These calculated values have been blurred a little, so none is exact.

Note on O replacing As at the interface between AlAs and the GaAs(001) substrate (sheet concentration of 1.56×10¹⁴ atoms/cm²) (remark: a nearly equal site gives another shift): energy change on moving the impurity from the interior of GaAs to the interior of AlAs with approximate r²SCAN is -0.84 eV.
For In_i diffusion in ordered ferroelectric Hf0.5Zr0.5O2 (1+ charge state), we find the approximate HSE migration energy (E_m) parallel to [1 0 0] to be 1.5 eV.
Result for a (10-12) grain boundary in ruthenium doped interstitially with phosphorus at position 2, approximate r2SCAN (VASP, on a learned potential's structure, cutoff ev: 450, mesh ang: 32, semicore: True) level, segregation energy per defect: -1.15 eV.
If approximate r²SCAN is used for the nickel–vacancy pair moving on the platinum sublattice in fcc Pt, the resulting solute-vacancy binding energy (positive = attractive) is about -0.01 eV.
Checked the approximate r²SCAN migration energy (E_m) parallel to [0 0 1] for Al_i diffusion in zircon-type ZrSiO4 (3+ charge state) and got about 0.89 eV.
